ML estimates

## Cr10H18F6N4Si (P21/c)
ML-r2SCAN+rVV10 results
E_coh: 3.7 eV/atom

## tetragonal HgMgGe2As4 (I-4)
ML-r2SCAN meta-GGA results
maximum squared thickness-shear coupling factor: 0 %

## RuN3F2 (P-1)
ML-r2SCAN+rVV10 results
volume per atom: 14 Å3/atom

## hexagonal Ti2KSeS2 (P63/mmc)
ML-r2SCAN meta-GGA results
ρλ along the most favorable axis: 25 ×10⁻¹⁶ Ω m²